# Learned estimates of DFT results for real and hypothetical materials

With ML-r2SCAN, we obtain for Ta in Ru at 750 K a free energy change per solute atom on segregation from the bulk to grain boundaries of -0.3 eV.

Calculations on Sc dissolved in Cu at 900 K with ML-r2SCAN yield a free energy change per solute atom on segregation from the bulk to grain boundaries of -0.8 eV.

Calculations on Ca in Co at 550 K with ML-r2SCAN yield a free energy change per solute atom on segregation from the bulk to grain boundaries of -1.5 eV.

With ML-r2SCAN, we obtain for Mo dissolved in Rh at 900 K a free energy change per solute atom on segregation from the bulk to grain boundaries of -0.2 eV.

Calculations on Co in hcp Co at 750 K with ML-r2SCAN yield a free energy change per solute atom on segregation from the bulk to grain boundaries of -0.1 eV.

With ML-r2SCAN, we obtain for Tc dissolved in Al at 650 K a free energy change per solute atom on segregation from the bulk to grain boundaries of -0.3 eV.

With ML-r2SCAN, we obtain for Sr dissolved in Ir at 400 K a free energy change per solute atom on segregation from the bulk to grain boundaries of -2.3 eV.

Calculations on Hf dissolved in Al at 850 K with ML-r2SCAN yield a free energy change per solute atom on segregation from the bulk to grain boundaries of -0.3 eV.

With ML-r2SCAN, we obtain for Sn dissolved in Ag at 400 K a free energy change per solute atom on segregation from the bulk to grain boundaries of -0.2 eV.

Calculations on C dissolved in Ni at 600 K with ML-r2SCAN yield a free energy change per solute atom on segregation from the bulk to grain boundaries of -0.8 eV.

Calculations on Sc in Pt at 450 K with ML-r2SCAN yield a free energy change per solute atom on segregation from the bulk to grain boundaries of -0.2 eV.

With ML-r2SCAN, we obtain for Rh dissolved in Cu at 700 K a free energy change per solute atom on segregation from the bulk to grain boundaries of -0.1 eV.

With ML-r2SCAN, we obtain for Sr in Pt at 550 K a free energy change per solute atom on segregation from the bulk to grain boundaries of -1.5 eV.

Calculations on N dissolved in Ir at 550 K with ML-r2SCAN yield a free energy change per solute atom on segregation from the bulk to grain boundaries of -1.2 eV.

Calculations on S dissolved in Ru at 900 K with ML-r2SCAN yield a free energy change per solute atom on segregation from the bulk to grain boundaries of -1.6 eV.

With ML-r2SCAN, we obtain for Au dissolved in Ta at 800 K a free energy change per solute atom on segregation from the bulk to grain boundaries of -0.5 eV.

With ML-r2SCAN, we obtain for Ni dissolved in Ti at 850 K a free energy change per solute atom on segregation from the bulk to grain boundaries of -0.6 eV.

With ML-r2SCAN, we obtain for Fe dissolved in Ta at 400 K a free energy change per solute atom on segregation from the bulk to grain boundaries of -0.9 eV.

Calculations on H dissolved in Ru at 500 K with ML-r2SCAN yield a free energy change per solute atom on segregation from the bulk to grain boundaries of -0.5 eV.

Calculations on N dissolved in Cu at 700 K with ML-r2SCAN yield a free energy change per solute atom on segregation from the bulk to grain boundaries of -0.6 eV.

With ML-r2SCAN, we obtain for Be in Cu at 700 K a free energy change per solute atom on segregation from the bulk to grain boundaries of -0.4 eV.

Calculations on Mg dissolved in Co (hcp) at 850 K with ML-r2SCAN yield a free energy change per solute atom on segregation from the bulk to grain boundaries of -0.5 eV.

With ML-r2SCAN, we obtain for Ti dissolved in Ru at 400 K a free energy change per solute atom on segregation from the bulk to grain boundaries of -0.3 eV.

Calculations on Bi dissolved in Cu at 900 K with ML-r2SCAN yield a free energy change per solute atom on segregation from the bulk to grain boundaries of -1.0 eV.

With ML-r2SCAN, we obtain for Rh dissolved in Co (hcp) at 750 K a free energy change per solute atom on segregation from the bulk to grain boundaries of -0.2 eV.

With ML-r2SCAN, we obtain for Ge dissolved in Cu at 450 K a free energy change per solute atom on segregation from the bulk to grain boundaries of -0.4 eV.

With ML-r2SCAN, we obtain for Bi dissolved in Cu at 500 K a free energy change per solute atom on segregation from the bulk to grain boundaries of -1.0 eV.

Calculations on Zn dissolved in Pt at 400 K with ML-r2SCAN yield a free energy change per solute atom on segregation from the bulk to grain boundaries of 0.0 eV.

Calculations on Rh dissolved in Ni at 550 K with ML-r2SCAN yield a free energy change per solute atom on segregation from the bulk to grain boundaries of -0.3 eV.

Calculations on Ir in Ru at 550 K with ML-r2SCAN yield a free energy change per solute atom on segregation from the bulk to grain boundaries of -0.2 eV.

Calculations on N dissolved in Al at 900 K with ML-r2SCAN yield a free energy change per solute atom on segregation from the bulk to grain boundaries of -0.3 eV.

With ML-r2SCAN, we obtain for Cd dissolved in Ta at 550 K a free energy change per solute atom on segregation from the bulk to grain boundaries of -0.4 eV.